Estimates only: a machine-learned model predicted what each named method would give, and no value below is a calculation or measurement. Some random noise has been added.

If you need the interfacial work of separation for TiN(001)/fluorite-structured NiSi2(110) with H at 0.61 monolayer coverage between film and substrate (remark: this method has passed no lab check, and failed one on pairs that react), surrogate r2SCAN+rVV10 gives 0.6 J m⁻².
Going by surrogate HSE06, the binding energy for neutral pair from neutral constituents (positive means attraction) for interstitial Zn paired with interstitial N (Zn$_\text{i}$–N$_\text{i}$) in Si should be about 2.21 eV.
The complex binding energy (neutral defects, positive means attraction) for a Mo–Ba defect pair (Mo(i)–Ba(B)) in boron nitride (F-43m, no. 216), according to surrogate HSE06, is about 5.2 eV.
Density functional theory with surrogate r2SCAN puts the relaxed adhesion energy (work per area to split the interface, minimized over which surface keeps the impurity) for the W(110)-on-rutile-structured IrO2(100) interface carrying 0.17 ML of S (remark: not checked against measurements) at 2.7 J m⁻².
